Estimated by a model fitted to DFT

Crystal	Functional	Remark	Work of separation [J/m²]
Fm-3m NaCl(110) on P4/nmm CaHCl(001)	ML-r2SCAN+rVV10	-	0.3
fcc Au(100)/C15 ScNi2(110)	ML-r2SCAN+rVV10	-	3.4
Fm-3m PbS(111) on P-3m1 HfS2(0001)	ML-r2SCAN+rVV10	-	0.2
B2 HoMg(110)/orthorhombic Zr3AlN(001)	ML-r2SCAN+rVV10	-	2.4
cubic Cu3Au(100)/cubic NaCl(100)	ML-r2SCAN+rVV10	this method failed a lab check: work of separation	0.5
Cmcm NbB(010) on I4/mcm Nb5Si3(110)	ML-r2SCAN+rVV10	-	4.3
Pm-3m Ti3AlC(100) on Fm-3m LiF(100)	ML-r2SCAN+rVV10	this method failed a lab check: work of separation	1.1
tetragonal Ti3Ge(110)/SiO2(001) [P4_12_12]	ML-r2SCAN+rVV10	this method failed a lab check: work of separation	2.7
tetragonal PtS(110)/wurtz-stannite Cu2CdSiS4(110)	ML-r2SCAN+rVV10	-	0.9
interface between CuPd(110) and CeO2(111) (fluorite structure)	ML-r2SCAN+rVV10	this method failed a lab check: a work of adhesion's change between two substrates	1.4
interface between Na(110) and BaO-terminated BaTiO3(001) (cubic perovskite structure)	ML-r2SCAN+rVV10	this method failed a lab check: a work of adhesion's change between two substrates	0.3
P63/mmc LaSeF(0001) on P21/c PrCuS2(001)	ML-r2SCAN+rVV10	-	1